Machine-learning estimates, not calculations

| Compound | Symmetry | Case | Method | Result |
|---|---|---|---|---|
| cubic ZnS | - | Cu on Zn's site next to interstitial Cu | surrogate HSE06 | complex binding energy for total charge +2 0.52 eV |
| HfO2 | Pca21 | nearest-neighbour pair of a single Ti atom replacing Hf and Ta at a site normally held by Hf | ML-estimated HSE06 | E_B (neutral) 1.26 eV |
| 4H-SiC | - | Cr_i interstitial beside Mn substituting for C | estimated HSE06 | binding energy associated with Mn_C(-1) + Cr_i(0) → Mn_C–Cr_i(-1) 1.44 eV |
| sapphire (Al2O3) | - | Be substituting for Al and Hf at a site normally held by Al side by side | ML-predicted HSE06 | binding energy (positive if they attract) (Be_Al(-1) + Hf_Al(+1) → Be_Al–Hf_Al(0)) 0.83 eV |